| compound | symmetry | method | result |
|---|---|---|---|
| rhombohedral Sr3GeSnO6 | R-3, rhombohedral | ML-r2SCAN meta-GGA | ΔHf -2.44 eV/atom |
| Al alloyed with Br (T = 500 K) | - | ML-r2SCAN meta-GGA | Gibbs energy of GB segregation -1.64 eV |